crystal & space group & case & theory & remark & result \\
\hline
AgLiCs$_{2}$F$_{4}$ & No. 10 & - & ML-r²SCAN & - & hole mass 6.2 m_e \\
amorphous silicon lanthanum boron oxide (Si$_{0.63}$La$_{0.29}$B$_{0.08}$O$_{1.815}$) & - & - & ML-r²SCAN with HSE06's shift & a learned potential made the glass; this method failed a lab check & predicted Tauc gap 6.54 eV \\
amorphous Si56B25Al19 oxide & - & - & ML-r²SCAN with HSE06's shift & a learned potential made the glass; this method failed a lab check & predicted Tauc gap 7.30 eV \\
C$_{22}$H$_{32}$CaN$_{12}$O$_{10}$ & No. 2 & - & ML-HSE06 & - & predicted band gap 4.41 eV \\
Ga$_{4}$Al$_{8}$Si & No. 111 & - & ML-PBEsol & - & energy of formation 0.08 eV per atom \\
Ca impurity in Al at T = 700 K & - & - & ML-r²SCAN & - & free energy of segregation to grain boundaries -1.07 eV \\
CuFe$_{2}$ & No. 63 & - & ML-r²SCAN & - & predicted band gap 0.00 eV \\
KYS$_{2}$ (10-14) [R-3m] on a RbNdO$_{2}$ (10-14) [R-3m] substrate & - & - & ML-r²SCAN+rVV10 with HSE06 band edges & 4f levels left out & valence offset (film less substrate) 0.81 eV \\
interface between ScIr and Cd$_{2}$SeTe (001) & - & - & ML-r²SCAN & - & interface energy 0.17 J/m² \\
W$_{4}$Mo$_{16}$V$_{9}$Ta$_{3}$ & No. 25 & - & ML-r²SCAN & - & plasma frequency 6.15 eV \\
AlSrBaSbO$_{6}$ & No. 216 & O-site vacancy (V$_{O}$) & ML-HSE06 & further charges may be stable & transition level above valence band (+1/0) 2.51 eV \\
KTaO3/La0.5Y0.5ScO3 on Sr0.5Pb0.5Zr0.25Sn0.75O3(001) & - & - & an ML model of a dielectric-dependent hybrid + spin-orbit coupling & this method failed a lab check & hole barrier from the first layer into the second 0.09 eV \\